Neural-network predictions for possibly hypothetical materials.

La2Ni12P7 (P-6) by ML-r2SCAN → predicted energy gap 0.00 eV
Cu3PaSe4 (P-43m), at 300 K by ML-r2SCAN → isotope-pure lattice thermal conductivity (LTC) 2.10 W/m·K
PaAlTe2 (Cmcm) by ML-HSE06+D3 → predicted energy gap 0.00 eV
ScSnSb (P1) by ML-r2SCAN+rVV10 → plasma frequency 4.18 eV
a-LaSiOxNy (La:Si = 52:48, O:N = 73:27) by ML-HSE06 (remark: a learned potential made the glass) → predicted band gap (tail states included) 4.23 eV
TiCrSi (100) surface (Pnma) by an ML model of the study of adsorption in HSE06+D4 (starting from r2SCAN+rVV10's structures) → CO adsorption energy (HSE06+D4) -3.02 eV
LiTiF3 (C2/m) by ML-r2SCAN+U+rVV10 (remark: without LO-TO splitting) → highest optical phonon frequency at Γ 532 cm⁻¹
TiZr7O16 (110) surface (Fm-3m) by ML-r2SCAN → surface energy σ 1.33 J/m^2
La2Co2Cu2AlB4 (Fmmm) by ML-r2SCAN → predicted energy gap 0.00 eV
Ba0.5Pb0.5Hf0.25Ti0.75O3/SrHfO3 (substrate: KTaO3(001)) by an ML model of a dielectric-dependent hybrid + spin-orbit coupling (remark: this method failed a lab check) → conduction band step from Ba0.5Pb0.5Hf0.25Ti0.75O3 to SrHfO3 2.48 eV
CdFe2O5 (Pmmn), at 300 K by ML-r2SCAN+U → isotope-pure lattice thermal conductivity (LTC) 4.0 W/m·K
amorphous Zr57Y24W19 by ML-r2SCAN (remark: a learned potential made the glass) → energy of formation from the elements 0.23 eV atom⁻¹
Tl (0001) bonded to LiF (001) (rock salt type) by ML-r2SCAN+rVV10 (remark: this method failed a lab check) → ideal work of separation 0.26 J/m^2
Y2NbPt9 (P4/mmm), Pt and Y on each other's sites, charge: 0 by ML-r2SCAN → E_f (close antisite pair) 2.72 eV
Hg2GdCu2NbO8 (I4/mcm) by ML-r2SCAN → m_h 1.42 m_0
Ba2CaZn24Ga (P3) by ML-r2SCAN → bulk resistivity at room temperature 31.4 uOhm cm